The numbers that follow are not calculations or measurements: all are machine-learned estimates of what the specified method would give. Some random noise has been added.

Based on ML-HSE06, the complex binding energy (sum of the two neutral formation energies minus that of the neutral pair) for one P atom in place of a host W atom next to one P atom in place of a host Se atom in monolayer WSe2 is estimated at 1.3 eV.
With exchange and correlation described by ML-HSE06, the neutral binding energy (referenced to the two isolated neutral defects, positive if pairing is favoured) for Br at a site normally held by O and the Pt interstitial side by side in Al2O3 (R-3c) is 0.4 eV.
Note that the ML-HSE06 neutral-pair binding energy (positive when the pair is more stable than its separate neutral parts) for the Ga monovacancy and Si occupying one Ga site side by side in zinc-blende GaP is 2.29 eV.
Evaluating the binding energy (drop in energy from two distant neutral defects to one neutral pair) for an extra Ag atom between lattice sites and the Ti_i defect in adjacent positions in the GaP (F-43m) lattice with ML-HSE06 gives 0.4 eV.
The value we adopt for the ML-HSE06 binding energy of the first-neighbour pair formed by one Ti atom adsorbed on the sheet and Li at a site normally held by W in monolayer WSe2 (remark: all defects neutral) is about 5.5 eV.
Next is substitutional vanadium on the Ga site and W on the Zn sublattice on neighbouring sites in crystalline InGaZnO4, with Ga and Zn ordered in rows, where ML-HSE06 puts the neutral-pair binding energy (positive when the pair is more stable than its separate neutral parts) at 0.1 eV.
Entry for the nearest-neighbour configuration of a single Na atom replacing Zn and the Mo_i defect in zinc-blende ZnSe: ML-HSE06 neutral-pair binding energy = 2.9 eV.
As for Ge occupying one Sr site directly beside C substituting for O in SrTiO3 (I4/mcm) (remark: all defects neutral), the binding energy with ML-HSE06 comes out at 2.91 eV.
For an empty O lattice site in monoclinic ZrO2 after capturing a single S interstitial (remark: all defects neutral), we find the ML-HSE06 defect-pair binding energy to be 7.1 eV.
For the Cr_Zn substitutional defect immediately neighbouring a single Zn vacancy in zinc-blende ZnSe, the defect-pair binding energy (all species neutral, positive for attraction) at the ML-HSE06 level of theory is 2.7 eV.
ML-HSE06 | a single W atom replacing Ti and Au on the Sr sublattice in adjacent positions in the SrTiO3 (I4/mcm) lattice | defect binding energy (pair and separate parts all uncharged, positive means bound) | about 1.1 eV
For Si3N4 (P63/m) with a single Na atom replacing Si sitting right next to the Ba-on-Si substitution, the ML-HSE06 pairing energy (isolated neutral defects minus neutral pair, positive if bound) is about 2.07 eV.
Next is Na at a site normally held by Be directly beside C on the Be sublattice in BeO (P63mc), where ML-HSE06 puts the neutral-pair binding energy at 7.23 eV.
Density functional theory with ML-HSE06 puts the defect binding energy (pair and separate parts all uncharged, positive means bound) for one O atom in an interstitial position as a nearest neighbour of Cl on the O sublattice in La2O3 (P-3m1) at 2.9 eV.
At the ML-HSE06 level, the binding energy for the first-neighbour pair formed by P substituting for Se and Be at a site normally held by Zn in ZnSe (F-43m) (remark: all defects neutral) is 0.8 eV.
Our ML-HSE06 estimate of the association energy (energy released on pairing, with all species neutral) for the S_i defect directly beside the Zn_i defect in ZnTe (F-43m) is 1.8 eV.
